Ni4YSb2 [No. 136] | ML-r²SCAN | formation energy per atom: -0.4 eV per atom
Pd2MgLa2 [No. 71] | ML-r²SCAN | formation energy per atom: -0.7 eV per atom
La4N3 [R-3m] | ML-GGA-PBEsol | formation energy per atom: -1.3 eV per atom
BiZrHfAs [No. 164] | ML-r²SCAN | formation energy per atom: -0.9 eV per atom
CaLaO2 [No. 166] | ML-r2SCAN+rVV10 | formation energy per atom: -3.1 eV per atom
InRb2CsAs2 [No. 6] | ML-r2SCAN+rVV10 | formation energy per atom: -0.6 eV per atom
Pd14NiMn [No. 123] | ML-r²SCAN | formation energy per atom: -0.1 eV per atom
LuRbCs2F6 [No. 225] | ML-r²SCAN | formation energy per atom: -3.6 eV per atom